tetragonal As<sub>4</sub>BaKZn<sub>4</sub> (space group P4/mmm, #123)
functional: ML-r2SCAN+rVV10
resistivity times mean free path: 36.0 ×10⁻¹⁶ Ω m²

rhombohedral Pd<sub>4</sub>PtSn<sub>5</sub> (space group R3m, #160)
functional: ML-r2SCAN
resistivity times mean free path along best axis: 10.6 ×10⁻¹⁶ Ω m²

tetragonal GeLaPd (space group P4/nmm, #129)
functional: ML-r2SCAN
colour CIELAB (L*): 71.5

cubic Mg<sub>4</sub>N<sub>12</sub>P<sub>6</sub>S (space group I-43m, #217)
functional: ML-r2SCAN
largest longitudinal g: 30 mV m/N

C15H13NO5S (space group P-1)
functional: ML-r2SCAN
strongest infrared line's intensity: 1992 km/mol

tetragonal AlGa<sub>2</sub>Rh<sub>7</sub> (space group I4/mmm, #139)
functional: ML-r2SCAN
interband ε2 (1 eV): 60

trigonal Bi<sub>8</sub>Pb<sub>5</sub>S<sub>20</sub>Si<sub>2</sub> (space group P-3m1, #164)
functional: ML-r2SCAN+rVV10
mean phonon frequency: 161 cm-1

rhombohedral Co<sub>16</sub>Lu<sub>15</sub>Ni<sub>17</sub> (space group R-3m, #166)
functional: ML-r2SCAN
lead of parallel spins over the best other order: 8 meV per magnetic atom